Machine-learning estimates, not calculations

cubic LuMg(110)/monoclinic Pd₇Se₂(001) junction
functional: surrogate r2SCAN+rVV10
work of separation (WoS): 3.85 J/m²